Machine-learning estimates, not calculations

Q: What does surrogate HSE06 hybrid DFT give for the Li-Ta pair (Li_i–Ta_Hf) in monoclinic hafnia (remark: shallow levels aren't counted)?
A: The (1+/2+) CTL above the VBM is 4.24 eV.